Estimated by a model fitted to DFT

Pm3̄m HfIr₃(110)/Pnnm CrB₄(100) by estimated r2SCAN+rVV10 → work of separation (WoS) 5.41 J/m²
Fm-3m Ir2P(110) on I-42m V3S(110) by estimated r2SCAN+rVV10 → work of separation (WoS) 3.65 J/m²